# Learned estimates of DFT results (not first-principles results)

monoclinic BiCl2Br in C2/m by ML-r2SCAN+rVV10 (remark: without LO-TO splitting) => top zone-centre optical mode 238 1/cm